Machine-learning estimates, not calculations

compound & theory & remark & work of separation [J/m²] \\
\hline
cubic TiN(100)/trigonal Ni$_2$In$_3$(01$\bar{1}$1) stack & surrogate r2SCAN+rVV10 & - & 1.8 \\
face-centered cubic Au(111)/cubic TbHg(111) stack & surrogate r2SCAN+rVV10 & - & 2.74 \\
orthorhombic LaRh(001)/cubic NiAl(110) stack & surrogate r2SCAN+rVV10 & - & 2.47 \\
cubic LaMg(110)/tetragonal TiGa$_3$(112) stack & surrogate r2SCAN+rVV10 & - & 2.21 \\
Fm-3m Cu(100) on Pm-3m FeNi3(111) & surrogate r2SCAN+rVV10 & - & 3.72 \\
Im-3m W(100) on P21/m NbSe3(001) & surrogate r2SCAN+rVV10 & - & 2.84 \\
TaN(10$\bar{1}$0) [P$\bar{6}$m2]/monoclinic TaSe$_3$(001) stack & surrogate r2SCAN+rVV10 & - & 0.43 \\
Pt(111) on Ta2Si(112) (CuAl2 structure) & surrogate r2SCAN+rVV10 & this method has passed no lab check, and failed one on pairs that react & 4.86 \\
tetragonal Pd$_4$S(110)/hexagonal Mg(0001) stack & surrogate r2SCAN+rVV10 & - & 3.37 \\
antifluorite Ir$_2$P(100)/orthorhombic ScGe(010) stack & surrogate r2SCAN+rVV10 & - & 4.76 \\
fcc Cu(100)/ilmenite-type CaSnO$_3$(10$\bar{1}$4) stack & surrogate r2SCAN+rVV10 & this method failed a lab check: work of separation & 1.24 \\
P6/mmm SrAg5(0001) on Cm ScAl3N4(010) [wurtzite (11-20)] & surrogate r2SCAN+rVV10 & this method failed a lab check: work of separation & 1.25 \\
CsCl-type TiTc(100)/orthorhombic ThSe$_2$(100) stack & surrogate r2SCAN+rVV10 & this method failed a lab check: work of separation & 2.35 \\
trigonal Li$_2$CeP$_2$(10$\bar{1}$1)/trigonal SrMg$_2$As$_2$(0001) stack & surrogate r2SCAN+rVV10 & - & 0.93 \\
P6/mmm ScB2(10-11) on I4/mmm La2BiO2(103) & surrogate r2SCAN+rVV10 & - & 1.82 \\
rhombohedral Bi$_2$Te$_2$S(0001)/rhombohedral ZnPtF$_6$(01$\bar{1}$2) stack & surrogate r2SCAN+rVV10 & - & 0.32 \\
R-3m Al4C3(0001) on Fdd2 Au2O3(100) & surrogate r2SCAN+rVV10 & - & 2.26 \\
hexagonal MoP(10$\bar{1}$1)/tetragonal Mo$_2$N(001) stack & surrogate r2SCAN+rVV10 & - & 3.61 \\
TiN(001) deposited on CaMoO$_4$(112) (scheelite structure) & surrogate r2SCAN+rVV10 & this method failed a lab check: a work of adhesion's change between two substrates & 0.83 \\
P42/mnm MoO2(001) on P63/mmc BaNiO3(11-20) & surrogate r2SCAN+rVV10 & this method failed a lab check: work of separation & 2 \\
anti-ThCr2Si2-type Gd$_2$BiO$_2$(103)/FeB-type TiB(001) stack & surrogate r2SCAN+rVV10 & - & 2.8 \\
cubic YPt$_3$(100)/monoclinic CuAl(10$\bar{1}$) stack & surrogate r2SCAN+rVV10 & - & 4.57 \\
cubic LaCd(111)/rhombohedral HgIn(01$\bar{1}$2) stack & surrogate r2SCAN+rVV10 & - & 2.05 \\
orthorhombic BaPd(010)/tetragonal Ba$_2$HfS$_4$(001) stack & surrogate r2SCAN+rVV10 & this method failed a lab check: work of separation & 0.6 \\
trigonal AgScSe$_2$(10$\bar{1}$2)/monoclinic Al$_2$Ge$_2$O$_7$(11$\bar{1}$) stack & surrogate r2SCAN+rVV10 & - & 0.66 \\
β-DyH$_2$(111)/tetragonal CuGaS$_2$(101) stack & surrogate r2SCAN+rVV10 & this method failed a lab check: work of separation & 1.52 \\
B2 PrHg(110)/loellingite FeAs$_2$(010) stack & surrogate r2SCAN+rVV10 & this method failed a lab check: work of separation & 2 \\
orthorhombic FeAl$_6$(111)/tetragonal BaS$_3$(001) stack & surrogate r2SCAN+rVV10 & this method failed a lab check: work of separation & 1.84 \\
tetragonal Nb$_5$Se$_4$(110)/tetragonal FePt(101) stack & surrogate r2SCAN+rVV10 & - & 1.96 \\
hexagonal YSi$_2$(10$\bar{1}$0)/face-centered cubic Rh(110) stack & surrogate r2SCAN+rVV10 & - & 4.94 \\
hexagonal close-packed Os(0001)/orthorhombic CuTe(001) stack & surrogate r2SCAN+rVV10 & - & 1.6 \\
tetragonal TiAlN$_2$(001) [rock salt (100)]/tetragonal AgLaOS(102) stack & surrogate r2SCAN+rVV10 & this method failed a lab check: work of separation & 1.56 \\